Predictions of a model fitted to DFT for materials that may not exist (not first-principles results)

crystal & space group & method & bulk modulus [GPa] \\
\hline
MnF$_{2}$·2H$_{2}$O & #119 & ML-r2SCAN+rVV10 & 53 \\
AuWPt$_{2}$ & #123 & ML-DFT (r2SCAN) & 244 \\
HfPt$_{2}$Cu & #59 & ML-DFT (r2SCAN) & 213 \\
Zr$_{4}$ZnGa$_{10}$Sn & #99 & ML-r2SCAN+rVV10 & 108 \\
Ca$_{7}$Rh$_{2}$In$_{2}$ & #12 & ML-DFT (r2SCAN) & 33.0 \\
TiAl$_{3}$Ga$_{7}$Si$_{2}$Ag$_{8}$ & #164 & ML-DFT (r2SCAN) & 90 \\
ScCu$_{8}$AgP$_{4}$ & #166 & ML-DFT (r2SCAN) & 120 \\
Y$_{3}$Ta$_{6}$Te$_{9}$P$_{2}$ & #1 & ML-DFT (r2SCAN) & 74 \\
FeAl(LuO3)2 & R-3 & ML-r2SCAN+U & 200 \\
VZnAl$_{2}$ & #119 & ML-DFT (r2SCAN) & 119 \\
Co$_{9}$Ir$_{3}$Cd$_{2}$ & #149 & ML-DFT (r2SCAN) & 183 \\
LaSCl & #216 & ML-r2SCAN+rVV10 & 64 \\